Surrogate-model predictions

Q: What does ML-r2SCAN+rVV10 give for a film of Nb2GaC(0001) [P6_3/mmc] on CaTe(100) [Fm-3m] (remark: this method failed a lab check: work of separation)?
A: The work of separation per unit area is 1.5 J m-2.

Q: What does ML-r2SCAN+rVV10 give for a film of Mn2Au(001) [I4/mmm] on LaCuO2(01-12) [R-3m] (remark: this method failed a lab check: work of separation)?
A: The work of separation per unit area is 1.5 J m-2.

Q: What does ML-r2SCAN+rVV10 give for Fm-3m LaTe(100) on F-43m YPtSb(110) (remark: this method failed a lab check: work of separation)?
A: The work of separation per unit area is 1.5 J m-2.

Q: What does ML-r2SCAN+rVV10 give for a film of Nb3Au(110) [Pm-3n] on C(100) [Fd-3m] (remark: this method failed a lab check: work of separation)?
A: The work of separation per unit area is 4.7 J m-2.

Q: What does ML-r2SCAN+rVV10 give for a film of V3B4(001) [Immm] on BaZnO2(01-12) [P3_121] (remark: this method failed a lab check: work of separation)?
A: The work of separation per unit area is 2.3 J m-2.

Task: estimate the ML-r2SCAN+rVV10 result for a film of MoO2(001) [P4_2/mnm] on BaPd(010) [Cmcm].
Answer: work of separation per unit area 1.3 J m-2

Q: What does ML-r2SCAN+rVV10 give for a film of Ag(110) [Fm-3m] on ZnTe(110) [F-43m] (remark: this method failed a lab check: work of separation)?
A: The work of separation per unit area is 0.8 J m-2.

Task: estimate the ML-r2SCAN+rVV10 result for a film of PdCu3(100) [Pm-3m] on CsHgF3(100) [Pm-3m] (remark: this method failed a lab check: work of separation).
Answer: work of separation per unit area 2.1 J m-2

Q: What does ML-r2SCAN+rVV10 give for Pnma ThS2(100) on F-43m GaAs(110)?
A: The work of separation per unit area is 0.6 J m-2.

Task: estimate the ML-r2SCAN+rVV10 result for Fm-3m Pt(100) on Pm-3m ScAl3(100).
Answer: work of separation per unit area 6.4 J m-2

Q: What does ML-r2SCAN+rVV10 give for a film of LiRhO2(10-14) [R-3m] on CdGeAs2(100) [I-42d]?
A: The work of separation per unit area is 1.3 J m-2.

Task: estimate the ML-r2SCAN+rVV10 result for a film of Ir3Si4(100) [Pnma] on Na(110) [Im-3m].
Answer: work of separation per unit area 1.5 J m-2

Q: What does ML-r2SCAN+rVV10 give for Fm-3m Ni(111) on Pm-3m TmIn3(111)?
A: The work of separation per unit area is 3 J m-2.

Task: estimate the ML-r2SCAN+rVV10 result for Pmc21 AlGaN2(010) [wurtzite (10-10)] on P-3m1 La2O2S(01-11).
Answer: work of separation per unit area 1 J m-2

Task: estimate the ML-r2SCAN+rVV10 result for a film of WSi2(101) [I4/mmm] on Ni3S2(10-11) [R32].
Answer: work of separation per unit area 1.9 J m-2

Q: What does ML-r2SCAN+rVV10 give for Fm-3m Ag(110) on Fm-3m RbCl(100) (remark: this method failed a lab check: work of separation)?
A: The work of separation per unit area is 0.4 J m-2.